Values estimated by a neural network (not first-principles results)

We ran ML-r2SCAN+rVV10 with HSE06 band edges on tetragonal LaCuOS(001) contacted by perovskite Ti₃AlN(100) (remark: this method failed a lab check) and found that its electron Schottky barrier is 1.33 eV.
When Pm-3m ScAl3(110) on R3m GeTe(11-20) is calculated with ML-r2SCAN+rVV10 with HSE06 band edges (remark: this method failed a lab check), the electron Schottky barrier is 0.54 eV.